A fitted model's guesses for known or invented materials (not calculations).

With ML-r2SCAN+rVV10, we obtain for amorphous Ti-Zr-Al-O (cation ratio Ti:Zr:Al = 58:36:6) (remark: a learned potential made the glass) a Young's modulus of 131 GPa. Calculations on amorphous cobalt-strontium-boron (77 at.% Co, 10 at.% Sr and 13 at.% B) with ML-DFT (r2SCAN) (remark: a learned potential made the glass; the modulus is about 15% above a fully relaxed glass's) yield a Young's modulus of 101 GPa. Calculations on amorphous germanium-selenium-sulfur (18 at.% Ge, 42 at.% Se and 40 at.% S) with ML-r2SCAN+rVV10 (remark: a learned potential made the glass) yield a Young's modulus of 12 GPa. With ML-r2SCAN+rVV10, we obtain for amorphous germanium-silicon-tellurium-selenium (13 at.% Ge, 8 at.% Si, 67 at.% Te and 12 at.% Se) (remark: a learned potential made the glass) a Young's modulus of 18 GPa. Calculations on amorphous Al23.9Si16.6O40.5N19 with ML-r2SCAN+rVV10 (remark: a learned potential made the glass) yield a Young's modulus of 163 GPa. Calculations on amorphous aluminum-carbon-nitrogen (41 at.% Al, 25 at.% C and 34 at.% N, ρ = 2.590 g/cm³) with ML-r2SCAN+rVV10 (remark: a learned potential made the glass) yield a Young's modulus of 261 GPa. Calculations on amorphous Si28.6Y12.3O26N33.1 with ML-r2SCAN+rVV10 (remark: a learned potential made the glass) yield a Young's modulus of 145 GPa. With ML-r2SCAN+rVV10, we obtain for amorphous Ti13Te87 (remark: a learned potential made the glass) a Young's modulus of 21 GPa. With ML-r2SCAN+rVV10, we obtain for amorphous La-Nb-Ta-O (cation ratio La:Nb:Ta = 69:24:7) (remark: a learned potential made the glass) a Young's modulus of 81 GPa. Calculations on amorphous Al74Ba24Ti2 oxide with ML-r2SCAN+rVV10 (remark: a learned potential made the glass) yield a Young's modulus of 85 GPa. Calculations on amorphous Hf32.4Sc3.2O54.1N10.3 with ML-r2SCAN+rVV10 (remark: a learned potential made the glass) yield a Young's modulus of 156 GPa. With ML-DFT (r2SCAN), we obtain for amorphous tungsten-niobium-cobalt (51 at.% W, 30 at.% Nb and 19 at.% Co) (remark: a learned potential made the glass; the modulus is about 15% above a fully relaxed glass's) a Young's modulus of 171 GPa. With ML-r2SCAN+rVV10, we obtain for amorphous B-Si-P-O (cation ratio B:Si:P = 54:29:17) (remark: a learned potential made the glass) a Young's modulus of 40 GPa. With ML-r2SCAN+rVV10, we obtain for amorphous germanium-antimony-selenium-sulfur (28 at.% Ge, 17 at.% Sb, 31 at.% Se and 24 at.% S) (remark: a learned potential made the glass) a Young's modulus of 23 GPa. Calculations on amorphous Al33.8Hf5.8Zr4.9O22.2N33.3 with ML-r2SCAN+rVV10 (remark: a learned potential made the glass) yield a Young's modulus of 185 GPa. Calculations on amorphous Si-Zr-B-O (cation ratio Si:Zr:B = 66:22:12) with ML-r2SCAN+rVV10 (remark: a learned potential made the glass) yield a Young's modulus of 62 GPa. Calculations on amorphous Si33.4Zr1.8O53.8N11 with ML-r2SCAN+rVV10 (remark: a learned potential made the glass) yield a Young's modulus of 92 GPa. Calculations on amorphous indium-germanium-tellurium-selenium (9 at.% In, 44 at.% Ge, 24 at.% Te and 23 at.% Se) with ML-r2SCAN+rVV10 (remark: a learned potential made the glass) yield a Young's modulus of 33 GPa. With ML-r2SCAN+rVV10, we obtain for amorphous germanium-arsenic-tellurium-selenium (18 at.% Ge, 13 at.% As, 9 at.% Te and 60 at.% Se) (remark: a learned potential made the glass) a Young's modulus of 15 GPa. With ML-DFT (r2SCAN), we obtain for amorphous Co90Ta10 (remark: a learned potential made the glass; the modulus is about 15% above a fully relaxed glass's) a Young's modulus of 166 GPa. With ML-DFT (r2SCAN), we obtain for amorphous tantalum-nickel-titanium (58 at.% Ta, 27 at.% Ni and 15 at.% Ti) (remark: a learned potential made the glass; the modulus is about 15% above a fully relaxed glass's) a Young's modulus of 129 GPa. With ML-r2SCAN+rVV10, we obtain for amorphous Si0.27C0.622N0.108:H (26 at.% H, ρ = 2.375 g/cm³) (remark: a learned potential made the glass) a Young's modulus of 181 GPa. Calculations on amorphous W-Na-B-O (cation ratio W:Na:B = 60:25:15) with ML-r2SCAN+rVV10 (remark: a learned potential made the glass) yield a Young's modulus of 34 GPa. Calculations on amorphous In-Zn-Ga-Zr-O (cation ratio In:Zn:Ga:Zr = 40:29:26:5) with ML-r2SCAN+rVV10 (remark: a learned potential made the glass) yield a Young's modulus of 105 GPa.